# Neural-network predictions for known or invented materials

- amorphous Ge2Sm2O7 on a 1L-MoS2 substrate: ML-r²SCAN with hybrid band edges (remark: a learned potential made the glass; this method failed a lab check; 4f levels left out) electron tunneling barrier 2.09 eV
- amorphous AlNbO4 on In2AsP: ML-r²SCAN with hybrid band edges (remark: a learned potential made the glass; this method failed a lab check) electron tunneling barrier 2.14 eV
- amorphous Ga0.6Ti0.4O1.7 on monolayer WS2: ML-r²SCAN with hybrid band edges (remark: a learned potential made the glass; this method failed a lab check) electron tunneling barrier 0.59 eV
- amorphous ErLaO3 on GaN: ML-r²SCAN with hybrid band edges (remark: a learned potential made the glass; this method failed a lab check; 4f levels left out) electron tunneling barrier 1.57 eV
- amorphous LuN0.27O1.09 on a GaN substrate: ML-r²SCAN with hybrid band edges (remark: a learned potential made the glass; this method failed a lab check) electron tunneling barrier 0.99 eV
- amorphous Y0.7Al0.3O1.09N0.27 on a 1L-MoS2 substrate: ML-r²SCAN with hybrid band edges (remark: a learned potential made the glass; this method failed a lab check) electron tunneling barrier 2.94 eV
- amorphous La0.6Hf0.4O1.24N0.31 on GaN: ML-r²SCAN with hybrid band edges (remark: a learned potential made the glass; this method failed a lab check) electron tunneling barrier 1.40 eV
- amorphous In0.6Hf0.4O1.7 on a Si3Ge substrate: ML-r²SCAN with hybrid band edges (remark: a learned potential made the glass; this method failed a lab check) electron tunneling barrier -0.23 eV
- amorphous Sn0.9Ta0.1O2.05 on an InAs substrate: ML-r²SCAN with hybrid band edges (remark: a learned potential made the glass; this method failed a lab check) electron tunneling barrier 0.47 eV
- amorphous Mg2Nb2O7 on a GaAs substrate: ML-r²SCAN with hybrid band edges (remark: a learned potential made the glass; this method failed a lab check) electron tunneling barrier 1.13 eV
- amorphous Bi0.9Nd0.1O1.09N0.27 on a SiGe substrate: ML-r²SCAN with hybrid band edges (remark: a learned potential made the glass; this method failed a lab check; 4f levels left out) electron tunneling barrier 0.28 eV
- amorphous B1O1.29N0.14 on monolayer WSe2: ML-r²SCAN with hybrid band edges (remark: a learned potential made the glass; this method failed a lab check) electron tunneling barrier 2.66 eV
- amorphous Al0.7La0.3O1.5 on a 1L-MoSe2 substrate: ML-r²SCAN with hybrid band edges (remark: a learned potential made the glass; this method failed a lab check) electron tunneling barrier 2.56 eV
- amorphous Sn0.6Mg0.4O1.37N0.15 on a GaN substrate: ML-r²SCAN with hybrid band edges (remark: a learned potential made the glass; this method failed a lab check) electron tunneling barrier -0.72 eV
- amorphous Al0.9Mg0.1O1.05N0.26 on 4H-SiC: ML-r²SCAN with hybrid band edges (remark: a learned potential made the glass; this method failed a lab check) electron tunneling barrier 0.61 eV
- amorphous Al2Sr2O5 on a 1L-WSe2 substrate: ML-r²SCAN with hybrid band edges (remark: a learned potential made the glass; this method failed a lab check) electron tunneling barrier 2.76 eV
- amorphous Al0.5Dy0.5O1.29N0.14 on a SiGe substrate: ML-r²SCAN with hybrid band edges (remark: a learned potential made the glass; this method failed a lab check; 4f levels left out) electron tunneling barrier 2.06 eV
- amorphous Zn0.9Ge0.1O1.1 on a GaN substrate: ML-r²SCAN with hybrid band edges (remark: a learned potential made the glass; this method failed a lab check) electron tunneling barrier -0.42 eV
- amorphous Ti2Y2O7 on monolayer WSe2: ML-r²SCAN with hybrid band edges (remark: a learned potential made the glass; this method failed a lab check) electron tunneling barrier 1.28 eV
- amorphous SiN0.8O0.8 on a 1L-MoS2 substrate: ML-r²SCAN with hybrid band edges (remark: a learned potential made the glass; this method failed a lab check) electron tunneling barrier 2.47 eV
- amorphous TmN0.14O1.29 on an AlGaAs2 substrate: ML-r²SCAN with hybrid band edges (remark: a learned potential made the glass; this method failed a lab check; 4f levels left out) electron tunneling barrier 1.11 eV
- amorphous Si0.6Ca0.4O0.97N0.42 on a 4H-SiC substrate: ML-r²SCAN with hybrid band edges (remark: a learned potential made the glass; this method failed a lab check) electron tunneling barrier 1.56 eV
- amorphous Ti0.9Sm0.1O1.19N0.51 on a 1L-WSe2 substrate: ML-r²SCAN with hybrid band edges (remark: a learned potential made the glass; this method failed a lab check; 4f levels left out) electron tunneling barrier -0.10 eV
- amorphous P0.6In0.4O2.1 on a 4H-SiC substrate: ML-r²SCAN with hybrid band edges (remark: a learned potential made the glass; this method failed a lab check) electron tunneling barrier 0.87 eV
- amorphous La0.9Ba0.1O1.45 on a GaN substrate: ML-r²SCAN with hybrid band edges (remark: a learned potential made the glass; this method failed a lab check) electron tunneling barrier 1.61 eV
- amorphous Ti0.7B0.3O1.59N0.18 on a 4H-SiC substrate: ML-r²SCAN with hybrid band edges (remark: a learned potential made the glass; this method failed a lab check) electron tunneling barrier -0.24 eV
- amorphous Sc0.6Tb0.4O1.5 on an InAlAs2 substrate: ML-r²SCAN with hybrid band edges (remark: a learned potential made the glass; this method failed a lab check; 4f levels left out) electron tunneling barrier 1.80 eV
- amorphous Zn0.6Ho0.4O1.2 on an InSb substrate: ML-r²SCAN with hybrid band edges (remark: a learned potential made the glass; this method failed a lab check; 4f levels left out) electron tunneling barrier 1.76 eV
- amorphous Al0.8Ge0.2O1.6 on a 1L-MoTe2 substrate: ML-r²SCAN with hybrid band edges (remark: a learned potential made the glass; this method failed a lab check) electron tunneling barrier 0.97 eV
- amorphous Sc2O3 on an InAlAs2 substrate: ML-r²SCAN with hybrid band edges (remark: a learned potential made the glass; this method failed a lab check) electron tunneling barrier 1.75 eV
- amorphous Ge0.4Hf0.6O2 on a Ge substrate: ML-r²SCAN with hybrid band edges (remark: a learned potential made the glass; this method failed a lab check) electron tunneling barrier 2.27 eV
- amorphous Ta0.7Ti0.3O2.35 on a SiGe substrate: ML-r²SCAN with hybrid band edges (remark: a learned potential made the glass; this method failed a lab check) electron tunneling barrier 0.78 eV